A fitted model's guesses for possibly hypothetical materials

RuGe [P213, No. 198]
functional: ML-r2SCAN, without spin-orbit coupling, averaged at 300 K, over all directions
mean hole effective mass m_h*: 1.11 m_0